Surrogate-model predictions for materials that may not exist.

We ran ML-r²SCAN+rVV10 on Nb(110) in contact with NiGe(210) (MnP type) (remark: this method failed a lab check) and found that its contact angle is 67 degrees. We ran ML-r²SCAN+rVV10 on cubic Ba₄PtSe₃ [No. 221] and found that its Young's modulus is 60 GPa. When TlOsF6 [R-3m] is calculated with ML-r²SCAN shifted to the HSE06 gap, the direct absorption at 589 nm is 0.0 per μm. We ran ML-r²SCAN on monoclinic GdErNi₂B₄W [No. 6] and found that its bulk over shear modulus is 1.59. We ran ML-r²SCAN+U and HSE06 on orthorhombic Y₅W₂O₁₂ [No. 31] and found that its highest polar longitudinal frequency is 792 cm-1. We ran ML-r²SCAN+rVV10 on Ba3Cu2Mg2Sb4 [P-3m1] and found that its cohesive energy is 3.58 eV/atom. We ran ML-HSE06 + SOC on the junction between Si₀.₉₃₇₅Sn₀.₀₆₂₅ and Si₀.₅Ge₀.₅, strained to Si₀.₂₅Ge₀.₇₅ (001) and found that its estimated first layer's gap is 0.68 eV. We ran ML-r²SCAN on orthorhombic Al₃Ga₃Ge₂Pt₈ [No. 25] and found that its interband ε2 (1 eV) is 25.8. When Ag(111) in contact with Ta₃N₅(011) (pseudobrookite type) is calculated with ML-r²SCAN+rVV10 (remark: this method failed a lab check), the work of adhesion (at most twice the metal's surface energy) is 0.94 J/m². When orthorhombic Zr₂Zn₃Si [No. 69] is calculated with ML-r²SCAN, the least unscreened plasma energy over polarisations is 2.64 eV. We ran ML-r²SCAN on PdTlSi [P213] and found that its density is 9.4 g/cm³. We ran ML-r²SCAN on rhombohedral Zr₄RhCu₃ [No. 166] and found that its permittivity at 633 nm (ε1) is -6.6. We ran ML-r²SCAN on tetragonal Tl₃PtCl₈ [No. 121] and found that its electron mass (along c) is 3.8 m_e. When tetragonal LaCo₂Au [No. 123] is calculated with ML-r²SCAN, the interband ε2 (0.5 eV) is 29.1. When HfFeCo(PO4)3 [R3c] (at 300 K) is calculated with ML-r²SCAN+U, the lattice thermal conductivity in 100 nm grains is 1.60 W/(m K). We ran ML-r²SCAN on Ba3ZnTa2O9 [P-3m1] (at 300 K) and found that its median lifetime (heat carriers) is 5.7 ps. We ran ML-r²SCAN on rhombohedral CaIr₂Sb₂ [No. 160] and found that its rms Fermi velocity is 5.18 ×10⁵ m/s. We ran ML-r²SCAN+rVV10 on hexagonal Ba₁₈ZrNbTe₁₉ [No. 189] and found that its cohesive energy is 4.39 eV/atom. When SrBiFe2O5 [Pmma] (at 300 K) is calculated with ML-r²SCAN+U, the frequency below which heat is carried (50%) is 47.3 cm-1. We ran ML-r²SCAN+rVV10 on a Cmmm Nb₅B₆(010)/P6₃/mmc GaS(0001) junction and found that its shortest distance across is 2.40 Å. When ScGeSbO6 [P42nm] is calculated with ML-r²SCAN, the Young's modulus is 291 GPa. We ran ML-r²SCAN+U+rVV10 on monoclinic Gd₂YCo₃Br₁₈ [No. 5] and found that its zero point energy is 21.4 meV/atom. When trigonal Rb₃LaV₂O₈ [No. 164] is calculated with ML-r²SCAN, the hole Frohlich coupling is 11.4. When tetragonal Ba₂Ag₄SeAs₃ [No. 115] is calculated with ML-r²SCAN, the reflectance (dip in reflectance) is 26.3 %.